ML-r²SCAN gives PdYMgSn (space group F-43m, No. 216) a plasma frequency of 5.22 eV. ML-r2SCAN+rVV10, from the Fermi surface predicts that Sc4Mn14Al21GeS2 (space group I4/mmm, No. 139) has a mean plasma frequency of 2.01 eV. ML-r²SCAN gives MgRh2Zn2 (space group P4/mbm, No. 127) a plasma frequency of 3.90 eV. ML-r²SCAN predicts that Mo2Al3Si2 (space group C2/m, No. 12) has a plasma frequency of 3.26 eV.